ML estimates for real and hypothetical materials (not first-principles results).

1. CaHfO<sub>7</sub>Ti<sub>2</sub> (P-1): ML-r2SCAN shifted to the HSE06 gap E<sub>onset</sub> (direct absorption, α = 10/μm) 4.86 eV